Surrogate-model predictions

crystal	symmetry	case	functional	binding energy (positive if they attract) (Fermi level at mid-gap) [eV]
monoclinic HfO2	P21/c	1NN complex of F at an interstitial site with Nb substituting for Hf	estimated HSE06	0.35